Machine-learning estimates, not calculations

| formula | symmetry | case | theory | remark | result |
|---|---|---|---|---|---|
| quartz (SiO2) | P3_221 | magnesium–vacancy defect pair (Mg_Si–V_Si) | ML-predicted HSE06 | shallow levels aren't counted | (−1/−2) thermodynamic transition level below the conduction band edge 4.08 eV |
| diamond cubic Si | Fd-3m | Se on Si's site next to interstitial Li | estimated HSE06 | - | pair binding energy (energy released on pairing) for E_F = E_v + E_g/2 0.16 eV |
| wurtzite AlN | P63mc | As on N's site next to As on N's site | ML-predicted HSE06 | - | pair binding energy (energy released on pairing) for As_N^• + As_N^• -> (As_N-As_N)^•• 1.31 eV |
| HfO2 | Pca21 | C on Hf's site next to interstitial Cu | ML-predicted HSE06 | - | pair binding energy (energy released on pairing) for C_Hf′′′′′ + Cu_i′ -> (C_Hf-Cu_i)′′′′′′ 2.13 eV |